At the ML-r2SCAN+rVV10 level, amorphous 87.4B2O3–6.8Ta2O5–5.8SiO2 (mol%) (remark: a learned potential made the glass) shows a formation energy of -2.61 eV atom⁻¹.

According to ML-r2SCAN+rVV10, amorphous La0.52Al0.32Y0.1Hf0.06O0.897N0.422 (remark: a learned potential made the glass) has a formation energy of -2.87 eV atom⁻¹.

At the ML-r2SCAN+rVV10 level, amorphous P68H25N7 (mass density 1.881 g cm⁻³) (remark: a learned potential made the glass) shows a formation energy of 0.07 eV atom⁻¹.

According to ML-r2SCAN+rVV10, amorphous In17Ge10Se61S12 (remark: a learned potential made the glass) has a formation energy of -0.28 eV atom⁻¹.

At the ML-r2SCAN+rVV10 level, amorphous Si0.62Ba0.23Al0.15O0.919N0.517 (remark: a learned potential made the glass) shows a formation energy of -2.40 eV atom⁻¹.

At the ML-r2SCAN+rVV10 level, amorphous P17Se61S22 (remark: a learned potential made the glass) shows a formation energy of 0.04 eV atom⁻¹.

At the ML-r2SCAN+rVV10 level, amorphous Ti76Nb24 oxide (remark: a learned potential made the glass) shows a formation energy of -3.18 eV atom⁻¹.

At the ML-r2SCAN+rVV10 level, amorphous P35Ta36Te29 (remark: a learned potential made the glass) shows a formation energy of -0.36 eV atom⁻¹.

At the ML-r2SCAN+rVV10 level, amorphous Y3Se79S18 (remark: a learned potential made the glass) shows a formation energy of 0.03 eV atom⁻¹.

At the ML-r2SCAN+rVV10 level, amorphous Si0.62Zn0.26B0.12O0.547N0.755 (remark: a learned potential made the glass) shows a formation energy of -1.57 eV atom⁻¹.

At the ML-r2SCAN+rVV10 level, amorphous Al49Ta44B7 oxide (remark: a learned potential made the glass) shows a formation energy of -3.06 eV atom⁻¹.

According to ML-r2SCAN+rVV10, amorphous Si0.48Al0.34Ca0.18O0.895N0.503 (remark: a learned potential made the glass) has a formation energy of -2.42 eV atom⁻¹.

According to ML-r2SCAN+rVV10, amorphous 31.5ZnO–30.3MgO–25.8SnO2–12.4Al2O3 (mol%) (remark: a learned potential made the glass) has a formation energy of -2.32 eV atom⁻¹.

According to ML-r2SCAN+rVV10, amorphous 33.6In2O3–41.4GeO2–9.3Al2O3–15.7ZnO (mol%) (remark: a learned potential made the glass) has a formation energy of -1.94 eV atom⁻¹.

At the ML-r2SCAN+rVV10 level, amorphous 89TeO2–11TiO2 (mol%) (remark: a learned potential made the glass) shows a formation energy of -1.31 eV atom⁻¹.

At the ML-r2SCAN+rVV10 level, amorphous Y59Hf41 oxynitride with 22% N (remark: a learned potential made the glass) shows a formation energy of -3.31 eV atom⁻¹.

At the ML-r²SCAN level, amorphous Sc24Si66Ni10 (remark: a learned potential made the glass) shows a formation energy of -0.28 eV atom⁻¹.

At the ML-r2SCAN+rVV10 level, amorphous 57.3ZrO2–12.2Lu2O3–20.7SiO2–9.8Al2O3 (mol%) (remark: a learned potential made the glass) shows a formation energy of -3.50 eV atom⁻¹.

At the ML-r2SCAN+rVV10 level, amorphous 66Sc2O3–34La2O3 (mol%) (remark: a learned potential made the glass) shows a formation energy of -3.77 eV atom⁻¹.

According to ML-r²SCAN, amorphous W72Lu17B11 (remark: a learned potential made the glass) has a formation energy of 0.29 eV atom⁻¹.

At the ML-r2SCAN+rVV10 level, amorphous 54.9MgO–30.9GeO2–14.3Al2O3 (mol%) (remark: a learned potential made the glass) shows a formation energy of -2.63 eV atom⁻¹.

According to ML-r2SCAN+rVV10, amorphous Sn6Te68Se26 (remark: a learned potential made the glass) has a formation energy of 0.06 eV atom⁻¹.

At the ML-r²SCAN level, amorphous Fe73B22La5 (remark: a learned potential made the glass) shows a formation energy of 0.04 eV atom⁻¹.

According to ML-r²SCAN, amorphous Cu35Ni51Si14 (remark: a learned potential made the glass) has a formation energy of -0.11 eV atom⁻¹.